Estimates, from a fitted model

Each compound, then its ML-estimated effective mass of electrons [m₀]
ZnPt2Se3: 0.321
NdPSe: 0.294
K0.9Rb0.1Cl: 0.486
Mg3PI3: 0.449
TeAsBr: 0.300
palladium monochloride: 1.29
Cs6Zn9Sb6As2: 0.230
tin carbide: 0.186
Cd0.58Zn0.87Ga1.1Sn0.45O4: 0.248
RuO0.1176S1.8424: 0.429
ClInSe: 0.393
Nb0.0455Ta0.8636N2 (P6/mmm): 0.499
LiCdSb: 0.085
Na6Br3N: 0.306
Pr0.75La0.25N0.94 (Fm-3m): 0.304